Predictions of a model fitted to DFT for known or invented materials (not calculations).

Q: What does an ML model of the study of adsorption in HSE06+D4 (starting from r²SCAN+rVV10's structures) give for a (010)-oriented surface of Ra3CdSnAs26 (P21/c, monoclinic)?
A: The HSE06-D4 adsorption energy of CO is -0.3 eV.

Task: estimate the ML-RPBE result for a (100)-oriented surface of U5Co2Sn2 (Cmce, orthorhombic).
Answer: DFT-RPBE adsorption energy E_ads of Cl -1.9 eV

Q: What does ML-RPBE give for a (010)-oriented surface of ordered Hf1.5Zr0.5Ga (Fmm2, orthorhombic)?
A: The DFT-RPBE adsorption energy E_ads of H is -0.8 eV.

Q: What does ML-r²SCAN give for a (01-11)-oriented surface of Pt2Cd3 (P-3m1, trigonal)?
A: The E_ads(S) from r2SCAN is -0.9 eV.

Q: What does an ML model of the study of adsorption in HSE06+D4 (starting from r²SCAN's structures) give for a (201)-oriented surface of V6CrCo (Pm-3, cubic)?
A: The HSE06+D4 adsorption energy of fluorine is -2.4 eV.

Task: estimate the ML-RPBE result for a (001)-oriented surface of ordered Zn0.75Cd0.25Si0.75Sn0.25P2 (I4mm, tetragonal).
Answer: DFT-RPBE adsorption energy E_ads of H -0.1 eV

Q: What does ML-RPBE give for the (0001) surface of DyPt4Mg4 (P63/mmc)?
A: The DFT-RPBE adsorption energy E_ads of C is 3.5 eV.

Task: estimate the ML-RPBE result for the (11-21) surface of HfCo3B2 (P6/mmm).
Answer: E_ads of CO (RPBE) -2.0 eV

Task: estimate the ML-RPBE result for a (100)-oriented surface of MgCa2Ti2O7 (Cmc21, orthorhombic).
Answer: DFT-RPBE adsorption energy E_ads of H 0.5 eV

Task: estimate the ML model of the study of adsorption in HSE06 (starting from r²SCAN+rVV10's structures) result for a (114)-oriented surface of TaNi2Rh (I4/mmm, tetragonal).
Answer: H adsorption energy (HSE06) -0.9 eV

Task: estimate the ML-RPBE result for a (11-21)-oriented surface of Ba16Mn3Sn21Ru7Rh (P-62m, hexagonal).
Answer: DFT-RPBE adsorption energy E_ads of H -0.5 eV

Q: What does an ML model of the study of adsorption in HSE06 (starting from r²SCAN's structures) give for a (10-10)-oriented surface of Sr5Sc4AlNi3N3 (P63/mmc, hexagonal)?
A: The S adsorption energy (HSE06) is -3.1 eV.